| Crystal | Symmetry | Theory | Remark | Highest Γ-point phonon frequency [cm⁻¹] |
|---|---|---|---|---|
| Ba2 Fe1 O5 Sb1 | Cm, No. 8 | ML-r²SCAN+rVV10 | without LO-TO splitting | 722 |